Rough figures, taken from calculations and perturbed at random.

Approximate HSE06 | a Nb–vacancy defect pair (Nb_Ti–V_Sr) in tetragonal strontium titanium trioxide (I4/mcm) (remark: sensitive to the host's soft mode; the perfect host can distort, which the reference lacks; the host may rearrange around v_Sr(0)) | pair binding energy (energy cost of separating the pair) for neutral defects | about 2.2 eV
The short answer is that the approximate HSE06 pair binding energy (energy cost of separating the pair) for Ti_Al⁻ + Zr_Al⁻ ⇌ (Ti_Al–Zr_Al)²⁻ for a Ti–Zr defect pair (Ti_Al–Zr_Al) in 2H-aluminium nitride is 0.65 eV.
We consider a vertical PbI2/PtTeS heterostructure of monolayers, for which the approximate r²SCAN+rVV10 with HSE06 band edges CBM of PbI2 relative to PtTeS is about 1.27 eV.
When single-layer MoSi2N4 on a ZrN (100) electrode is treated with approximate r²SCAN+rVV10, the Wad (unrelaxed) is 0.82 J m⁻².
As for diffusion of Ge-site Te via Ge vacancies in germanium (Ge) (Fd-3m, diamond-cubic, -2 charge state), the highest transition-state energy among solute hops with approximate r2SCAN comes out at 0.0 eV.
The approximate r²SCAN+rVV10 with HSE06 band edges value of the CBM of PtSeTe relative to MoSeS for a vertical PtSeTe/MoSeS heterostructure of monolayers is 0.6 eV.
The approximate HSE06 + spin-orbit coupling functional places the VBM of MgS0.3125Te0.6875 relative to CdSe0.6875Te0.3125 for MgS0.3125Te0.6875/CdSe0.6875Te0.3125 on MgS0.3125Te0.6875(001) at -0.1 eV.
System: Ge on Si's site next to interstitial Cl in diamond cubic Si (Fd-3m); functional: approximate HSE06; pair binding energy (energy cost of separating the pair) for Ge_Si⁰ + Cl_i⁺ ⇌ (Ge_Si–Cl_i)⁺: 0.20 eV.
The predicted segregation energy relative to bulk silicon for the Si0.5Ge0.5/Si(111) heterostructure with an interfacial Ge or Si atom replaced by S (0.65 x 10^14 cm^-2) (remark: the alloy is an ordered stand-in), using approximate r2SCAN, is about 0.02 eV.
Using approximate r2SCAN, we find that the strongest segregation energy for the N impurity in Au at T = 650 K is about -0.7 eV.
For a C–H defect pair (C_O–H_i) in corundum (aluminum(III) oxide), we find the approximate r2SCAN (0/+) CTL above the VBM to be about 1.3 eV.
Question: For LaOCl on PtSeS (remark: this method failed a lab check: barrier for holes), what is the VBM of PtSeS relative to LaOCl in approximate r²SCAN+rVV10 with HSE06 band edges? Answer: about 1.23 eV.
We report the approximate HSE06 metastable (2+/3+) CTL below the CBM for a Sn–vacancy defect pair (Sn_In–V_O) in indium gallium zinc oxide (InGaZnO4) (P2/m, alloy in an ordered configuration) as about 0.84 eV.
The short answer is that the approximate r2SCAN pair binding energy (energy cost of separating the pair) for V_Zn²⁻ + H_i⁺ ⇌ (V_Zn–H_i)⁻ for a vacancy–H defect pair (V_Zn–H_i) in cubic zinc monoselenide is about 1.7 eV.
For a system consisting of Si migration by the vacancy mechanism in YOF (R-3m, rhombohedral, on Y's site, paired with a vacancy of Y, charge -2), the approximate r2SCAN highest transition-state energy among solute hops is about 1.78 eV.
Note on Ti migration by the interstitial mechanism in Y2O3 (Ia-3, bixbyite, charge +4) (remark: r2SCAN's barrier changed by -0.51 eV from the smaller supercell to the larger, so it may not be converged in the cell's size): barrier to long-range migration in three dimensions with approximate HSE06 is about 1.9 eV.
